Note: every value here is a machine-learned estimate of the named method's result; none was calculated or measured. Some random noise has been added.

The entry for Ni occupying one N site as a nearest neighbour of a single C atom replacing N in orthorhombic Si2N2O records the surrogate HSE06 binding energy (cost of moving the two defects far apart, all species neutral) as about 1.6 eV.
According to surrogate r2SCAN, the segregation energy per dopant atom for the Se-on-Si substitution at the interface between K and SiGe(110) (remark: an idealized interface) equals about -3.02 eV.
The surrogate r2SCAN prediction for the work of separation (relaxed separated slabs minus the joined interface, per unit area, with the impurity on its preferred side) of TiN(001) bonded to NiGe(210) (MnP structure) with 14.0 N atoms per square nanometre in between (remark: not checked against measurements) is 0.2 J/m2.
The surrogate r2SCAN+rVV10 prediction for the separation energy per unit area (after relaxation, impurity kept on the side that minimizes the energy) of NiAl(110)/α-MoB-type WB(110) with B impurities at 8.9e14 cm⁻² between film and substrate (remark: this method has passed no lab check, and failed one on pairs that react) is 3.3 J/m2.
At the surrogate HSE06 level, the overall binding energy for the dopant-decorated vacancy BiGeV in Si (remark: all defects neutral) is 2.97 eV.
Evaluating the pair dissociation energy (energy needed to split the neutral pair into isolated neutral defects) for interstitial H immediately neighbouring a single vanadium interstitial in ZnTe with surrogate HSE06 gives 1.94 eV.
Within surrogate r2SCAN, the solute segregation energy (energy with the dopant at its preferred interface site less that with it in the semiconductor) for one O atom in an interstitial position at the interface between Ni2Ge and Si(110) (remark: an idealized interface) comes to about 0.0 eV.
For the Ag(111)/TaN(001) (rock salt structure) interface with 8.5 Cr atoms per square nanometre (remark: not checked against measurements), the surrogate r2SCAN work of adhesion (energy per area to part the interface into relaxed surfaces, leaving the impurity where the energy is lower) is 2.7 J/m2.
